Machine-learning estimates, not calculations

formula & symmetry & system & method & remark & result \\
\hline
SiC & P6₃mc, no. 186 & V(C)-mediated Ti(C) diffusion, 4H, q=+2 & ML-predicted DFT (r2SCAN) & - & migration barrier 5.61 eV \\
monoclinic HfO₂ & - & In substituting for Hf complexed with an O self-interstitial & ML-predicted hybrid DFT (HSE06) & shallow levels aren't counted & (0/−) charge transition level above the VBM 1.29 eV \\